The ML-estimated bulk modulus of K2Cd(CS3)2 has a value of 17 GPa.
This thesis concerns Y2Ir2Se7, which has an ML-estimated incompressibility of 65 gigapascals.
Just to confirm, the room-temperature ML-estimated linear thermal expansion coefficient of Rb2GdTaH2O6 is 17.2 10⁻⁶/K.
The ML-estimated melting point of TmHg2 is 1600 K (room temperature).
Under ambient conditions, CsH3F4 has an ML-estimated melting point T_m of 270 kelvin.
The room-temperature ML-estimated high-frequency dielectric constant for Sm3AlNiS7 is approximately 6.0.
HfH6O3F4 is characterized by a room-temperature ML-estimated average atomic volume of 9.52 Å³.
The ML-estimated room-temperature thermal conductivity exhibited by Na4MgP2 is 1.3 W/(m K).
We study PbSe3Te, whose ML-estimated band gap is 0.87 eV.
Reminder to self: ML-estimated formation enthalpy of ZrTi3Fe4 = -0.32 eV/atom.
The ML-estimated highest Γ-point phonon frequency of Ga2PdSe4 is 346 cm-1 at ambient temperature.
We take the ML-estimated average atomic volume of EuMg5In to be 26.6 Å³.
Correction: the ML-estimated formation enthalpy of Ru2Pt is -0.04 eV/atom.
As a reference point, Ba(AlSe2)2 has an ML-estimated band gap of 4.25 eV.
Likewise, FeAg2H8S4Cr4 (C2/c) possesses an ML-estimated average atomic volume of 12.54 Å^3.
entry: Na3La0.3Y0.7Se3 (P21/c, #14) | ML-estimated fundamental band gap | 2.05 eV